orthorhombic Lu$_{2}$Cu$_{2}$O$_{5}$ (Pnma, No. 62), calculated at 300 K; ML-r2SCAN meta-GGA; isotopically pure lattice thermal conductivity: 7.1 W/(m K)